CaSr2MnSe4 [Cmcm]
functional: ML-r2SCAN+rVV10
mh* (∥ c): 1.3 m0

TaPuO5 [C2/c]
functional: ML-r2SCAN meta-GGA
mh* (∥ c): 2.2 m0

Tl2Cd3Cl8 [C2/m]
functional: ML-r2SCAN+rVV10
mh* (∥ c): 2.0 m0

SiSn2Ge6 [P21/c]
functional: ML-r2SCAN meta-GGA
mh* (∥ c): 0.4 m0

RbAgThTe3 [Cmcm]
functional: ML-r2SCAN+rVV10
mh* (∥ c): 1.4 m0

KSc2F7 [Cmmm]
functional: ML-r2SCAN meta-GGA
mh* (∥ c): 5 m0

Li2CeF6 [P-31m]
functional: ML-r2SCAN meta-GGA
mh* (∥ c): 3 m0

RbMgCl3 [P63/mmc]
functional: ML-r2SCAN+rVV10
mh* (∥ c): 2.1 m0